Rough figures, taken from calculations and perturbed at random

When the N_O-F_O complex in o-HfO₂ [#29] is calculated with approximate hybrid DFT (HSE06), the binding energy (positive if they attract) (F_O(+1) + N_O(0) → F_O–N_O(+1)) is 0.16 eV.
When the V_C-Ga_Si complex in 4H-SiC [#186] is calculated with approximate hybrid DFT (HSE06), the transition level below conduction band (0/-1) is 0.87 eV.
When the Fe_Ga-C_N complex in α-GaN is calculated with approximate hybrid DFT (HSE06), the transition level above valence band (0/-1) is 1.74 eV.
When the V_P-S_P complex in cubic GaP is calculated with approximate hybrid DFT (HSE06) (remark: S_P–v_P(-2) can rearrange into a lower defect; S_P–v_P can rearrange into a lower defect; v_P(-3) can rearrange into a lower defect; v_P can rearrange into a lower defect; a lower state of v_P(-3) may be missing), the binding energy (positive if they attract) (S_P(+1) + v_P(-3) → S_P–v_P(-2)) is 0.94 eV.
When the C_B-C_B complex in BN [#216] is calculated with approximate hybrid DFT (HSE06) (remark: some electrons of C_B–C_B(-4) may be the host's own; C_B–C_B(-4) may not be converged), the binding energy (positive if they attract) (Fermi level at the conduction band's bottom) is 1.72 eV.
When the Oᵢ-Si_Al complex in corundum (Al₂O₃) is calculated with approximate hybrid DFT (HSE06) (remark: some electrons of Si_Al(-3) may be the host's own), the binding energy (positive if they attract) (Fermi level at the conduction band's bottom) is 0.11 eV.
When the V_Ga-Al_Ga complex in β-Ga₂O₃ [#12] is calculated with approximate hybrid DFT (HSE06) (remark: Al_Ga–v_Ga can rearrange into a lower defect; v_Ga can rearrange into a lower defect), the binding energy (positive if they attract) (Fermi level at the conduction band's bottom) is 0.12 eV.
We ran approximate hybrid DFT (HSE06) on the N_O-Hf_La complex in A-type La₂O₃ (remark: the host may rearrange around Hf_La–N_O(+6); Hf_La–N_O(+6) may not be converged; the host may rearrange around N_O(+7); N_O(+7) may not be converged) and found that its binding energy (positive if they attract) (Fermi level at the host's own trapped hole's level) is -0.43 eV.
When the V_O-V_In complex in ZnGaInO₄ [#10] (ordered alloy) is calculated with approximate hybrid DFT (HSE06), the binding energy (positive if they attract) (v_In(-3) + v_O(+2) → v_In–v_O(-1)) is 2.51 eV.
We ran approximate hybrid DFT (HSE06) on the Cᵢ-S_C complex in diamond (C) (remark: the host may rearrange around S_C–C_i(0)) and found that its binding energy (positive if they attract) (Fermi level at mid-gap) is 4.73 eV.
When the Zr_Al-Ga_Al complex in 2H-AlN is calculated with approximate hybrid DFT (HSE06), the transition level above valence band (+1/0) is 4.27 eV.
We ran approximate hybrid DFT (HSE06) on B on Si's site next to a vacancy of Ge in zinc-blende SiGe [F-43m] (an ordered alloy) (remark: B_Si–v_Ge(-2) can rearrange into a lower defect; B_Si(-1) can rearrange into a lower defect; v_Ge(-1) can rearrange into a lower defect) and found that its binding energy (positive if they attract) (B_Si(-1) + v_Ge(-1) → B_Si–v_Ge(-2)) is -0.03 eV.
When the V_Si-P_Si complex in hafnon (HfSiO₄) is calculated with approximate hybrid DFT (HSE06) (remark: P_Si–v_Si can rearrange into a lower defect; v_Si(0) can rearrange into a lower defect; v_Si can rearrange into a lower defect), the binding energy (positive if they attract) (between neutral defects) is 4.86 eV.
We ran approximate hybrid DFT (HSE06) on the V_O-Si_Y complex in cubic Y₂O₃ [#206] and found that its binding energy (positive if they attract) (Si_Y(-1) + v_O(0) → Si_Y–v_O(-1)) is 0.54 eV.
We ran approximate hybrid DFT (HSE06) on the S_O-Li_Zn complex in B4 ZnO (remark: Li_Zn–S_O(+5) can rearrange into a lower defect; Li_Zn–S_O(+5) may not be converged; a level of Li_Zn(0) may be missing; Li_Zn probably holds its hole too weakly here; the host may rearrange around S_O(+2)) and found that its binding energy (positive if they attract) (Li_Zn(0) + S_O(+2) + 3 h⁺ → Li_Zn–S_O(+5)) is 3.13 eV.
When S migration by the vacancy mechanism in MgO [Fm-3m] (rock-salt, on O's site, paired with a vacancy of O, charge +2) is calculated with approximate hybrid DFT (HSE06), the migration barrier (in all three dimensions) is 2.22 eV.